Machine-learning estimates for materials that may not exist (not simulated directly):

## tetragonal MnAl (001)/PrTeBr (001) [P4/nmm] stack
ML-r²SCAN+rVV10 results
remark: this method failed a lab check
W_sep: 1.1 J/m^2